Estimates, from a fitted model

Columns: ML-estimated band gap energy [electron-volts]; ML-estimated volume per atom [Å³]
Rb<sub>1.54</sub>Cu<sub>0.81</sub>Ti<sub>7.19</sub>O<sub>16</sub>: 2.3, 12.47
Sn<sub>0.37</sub>Al<sub>0.63</sub>O<sub>2</sub>: 5.0, 10.04
TbKGeTe<sub>4</sub>: 1.1, 34.4
Sb<sub>2</sub>TeOI<sub>2</sub>: 1.3, 31.1
RuSi0.4Ge0.6: 0.20, 13.61
SbCa2BrO4: 3.9, 16.41
InBi<sub>25</sub>O<sub>39</sub>: 3.0, 16.45
BAs<sub>2</sub>S<sub>4</sub>: 2.5, 22.7